Values estimated by a neural network for known or invented materials (not calculations):

[ML-r2SCAN] Ti4Mo5 (space group C2/m): interband ε2 (0.75 eV) = 74